Q: What does ML-HSE06 give for the (10-11) surface plane of RbSc2PS2 in P-3m1 (from the bulk band edges)?
A: The IP is 3.93 eV.

Task: estimate the ML-r²SCAN result for the (012) surface of HfNF in P21/c (from the bulk band edges).
Answer: IP 5.82 eV

Task: estimate the ML-r²SCAN result for the (100) surface plane of LiY2FeO6 in P2_1/c (from the bulk band edges).
Answer: IP 6.18 eV

Task: estimate the ML-r²SCAN result for the (110) surface plane of Rb3CdH5 in I4/mcm (from the bulk band edges).
Answer: IP 4.10 eV